Properties predicted by machine learning for real and hypothetical materials

[ML-r2SCAN+rVV10] I2 La1 Se2 (space group No. 2): electron band mass = 3.0 m_e
[ML-r2SCAN+U+rVV10] Br3 Cs1 Ti1 (space group No. 12): electron band mass = 15.2 m_e
[ML-r2SCAN+rVV10] KB5O7(OH)2·H2O (space group No. 14): electron band mass = 0.60 m_e
[ML-r²SCAN] PON (space group I212121): electron band mass = 0.72 m_e
[ML-r2SCAN+rVV10] Cl13 In3 Li2 Tl4 (space group No. 12): electron band mass = 0.99 m_e
[ML-r2SCAN+U] Mn1 O5 Sr2 Y1 (space group No. 5): electron band mass = 2.8 m_e
[ML-r2SCAN+rVV10] C12H8ICo3 (space group No. 2): electron band mass = 5.1 m_e
[ML-r2SCAN+rVV10] Ag1 Cl8 Ga2 Li1 (space group No. 2): electron band mass = 0.53 m_e
[ML-r²SCAN] Cl4 H2 Li1 Tl1 (space group No. 166): electron band mass = 0.73 m_e
[ML-r2SCAN+rVV10] B3 C3 Cu1 F29 Zn2 (space group No. 1): electron band mass = 26.9 m_e
[ML-r²SCAN] Cd2 Ge1 O4 (space group No. 5): electron band mass = 0.253 m_e
[ML-r²SCAN] S8 Si2 Sr1 Y2 (space group No. 9): electron band mass = 3.9 m_e
[ML-r2SCAN+U] Cu1 K1 O2 (space group No. 62): electron band mass = 2.15 m_e
[ML-r2SCAN+rVV10] Cd1 O4 Sr3 (space group No. 65): electron band mass = 0.35 m_e
[ML-r²SCAN] F10 In2 Mg3 Sr1 Te2 (space group No. 167): electron band mass = 0.40 m_e
[ML-r2SCAN+U] Al1 Co1 O3 (space group No. 148): electron band mass = 3.0 m_e